# Estimates from a network trained on simulations for real and hypothetical materials (not calculations)

Within ML-r2SCAN meta-GGA, Zn2B2O5 (space group P21/c) is found to have a total (electronic + ionic) dielectric constant of 7.6.

CrZr7(P2O7)8 (space group P1) was studied in ML-r2SCAN meta-GGA, where its total (electronic + ionic) dielectric constant equals 8.2.